These calculated values have been blurred a little, so none is exact.

This section concerns Sn in place of Al or Ga at the interface of AlN on GaN(0001) (2.85×10¹⁴ per cm²), whose energy relative to the main interface site (in place of Ga, in the third atomic layer of GaN) in approximate HSE06 is about -0.02 eV.
We consider selenium substituted for arsenic at the interface of AlAs grown on GaAs(001) (incorporated dose: 1.56x10^14 at/cm2), for which the approximate r2SCAN energy relative to the main interface site (in place of As, in the first atomic layer of GaAs) is about 0.02 eV.
Density functional theory with approximate r2SCAN puts the energy relative to the main interface site (in place of Ge, in the first atomic layer of Si0.5Ge0.5) for Se incorporated on Ge or Si sites at the boundary between the Si₀.₅Ge₀.₅ layer and the underlying Si(001) (incorporated dose: 1.69x10^14 at/cm2) (remark: the alloy is an ordered stand-in) at 0.00 eV.
For the energy relative to the main interface site (as an interstitial, in the interface) of interstitial Cu at the AlN/GaN(0001) interface (incorporated dose: 2.85x10^14 at/cm2), approximate HSE06 yields -0.08 eV.
